Machine-learning estimates, not calculations

* Pm-3m HfRu(100) on P6/mmm BaAg5(10-10): ML-predicted r2SCAN+rVV10 interfacial work of separation 2.81 J/m²
* ScPt3(111)/Sc2C(10-10) interface: ML-predicted r2SCAN+rVV10 interfacial work of separation 2.74 J/m²
* MgAg(100)/monoclinic ZrO2(11-1) interface: ML-predicted r2SCAN+rVV10 (remark: this method failed a lab check: work of separation) interfacial work of separation 1.24 J/m²
* Ni3C(01-12)/W5Si3(110) interface: ML-predicted r2SCAN+rVV10 interfacial work of separation 4.76 J/m²
* RbSmSe2(0001)/CaZn2As2(0001) interface: ML-predicted r2SCAN+rVV10 interfacial work of separation 0.33 J/m²
* NiB(010)/Nb3B4(101) interface: ML-predicted r2SCAN+rVV10 interfacial work of separation 3.71 J/m²
* hexagonal La(0001)/TiIr3(110) interface: ML-predicted r2SCAN+rVV10 interfacial work of separation 4.4 J/m²
* Nb4O5(100)/Y6WO12(01-12) interface: ML-predicted r2SCAN+rVV10 (remark: this method failed a lab check: work of separation) interfacial work of separation 2.13 J/m²
* Xe(111)/Ag2O3(010) interface: ML-predicted r2SCAN+rVV10 interfacial work of separation 0.31 J/m²
* Ba(110) on TaB(101) (CrB structure): ML-predicted r2SCAN+rVV10 (remark: this method has passed no lab check, and failed one on pairs that react) interfacial work of separation 1.75 J/m²
* TiN(001) on TiO2(001) (brookite type): ML-predicted r2SCAN+rVV10 (remark: this method failed a lab check: a work of adhesion's change between two substrates) interfacial work of separation 1.41 J/m²
* Hf5Te4(110)/Cu3NbS4(100) interface: ML-predicted r2SCAN+rVV10 (remark: this method failed a lab check: work of separation) interfacial work of separation 0.98 J/m²
* TaN(11-20) [P-6m2]/Pt2Ge(10-10) interface: ML-predicted r2SCAN+rVV10 interfacial work of separation 3.46 J/m²
* P63/mmc Tb(10-11) on Cmcm ZrSi2(021): ML-predicted r2SCAN+rVV10 interfacial work of separation 3 J/m²
* TiAl(101)/YScO3(110) interface: ML-predicted r2SCAN+rVV10 (remark: this method failed a lab check: work of separation) interfacial work of separation 2.09 J/m²
* Zr3O(10-11)/ZnO(11-20) interface: ML-predicted r2SCAN+rVV10 (remark: this method failed a lab check: work of separation) interfacial work of separation 3.65 J/m²
* Ti3B4(001)/TmMg(110) interface: ML-predicted r2SCAN+rVV10 interfacial work of separation 2.58 J/m²
* Ca4Sb2O(001)/ZnSb2O6(100) interface: ML-predicted r2SCAN+rVV10 interfacial work of separation 1.26 J/m²
* V(110)/PtS2(0001) interface: ML-predicted r2SCAN+rVV10 (remark: this method failed a lab check: work of separation) interfacial work of separation 2.93 J/m²
* I41/amd YSi2(001) on Pca21 PtGeSe(100): ML-predicted r2SCAN+rVV10 (remark: this method failed a lab check: work of separation) interfacial work of separation 1.5 J/m²
* Ac(100)/Al(111) interface: ML-predicted r2SCAN+rVV10 interfacial work of separation 1.85 J/m²
* Au(111)/MnTiO3(0001) interface: ML-predicted r2SCAN+rVV10 (remark: this method failed a lab check: work of separation) interfacial work of separation 0.99 J/m²
* WC(10-10)/SrCaSi(001) interface: ML-predicted r2SCAN+rVV10 (remark: this method failed a lab check: work of separation) interfacial work of separation 2.06 J/m²
* CsH(110)/CuInSe2(101) interface: ML-predicted r2SCAN+rVV10 interfacial work of separation 0.74 J/m²
* TaNi2(112)/Ta2Ni(211) interface: ML-predicted r2SCAN+rVV10 interfacial work of separation 5.3 J/m²
* Cu(001) on ilmenite-structured ZnTiO3(0001): ML-predicted r2SCAN+rVV10 (remark: this method failed a lab check: a work of adhesion's change between two substrates) interfacial work of separation 1.26 J/m²
* hexagonal Co(0001)/Ru(10-10) interface: ML-predicted r2SCAN+rVV10 interfacial work of separation 4.86 J/m²
* As2S3(010)/ZnGa2O4(110) interface: ML-predicted r2SCAN+rVV10 interfacial work of separation 0.7 J/m²
* VP(10-10)/BaCeO3(010) interface: ML-predicted r2SCAN+rVV10 (remark: this method failed a lab check: work of separation) interfacial work of separation 0.95 J/m²
* P-6m2 TaN(10-10) on Fd-3m Ge(110): ML-predicted r2SCAN+rVV10 (remark: this method failed a lab check: work of separation) interfacial work of separation 1.15 J/m²
* Ti5Si4(001)/BaHI(001) interface: ML-predicted r2SCAN+rVV10 (remark: this method failed a lab check: work of separation) interfacial work of separation 0.73 J/m²
* Fd-3m LaRh2(100) on Pnma Cs2S(100): ML-predicted r2SCAN+rVV10 (remark: this method failed a lab check: work of separation) interfacial work of separation 0.94 J/m²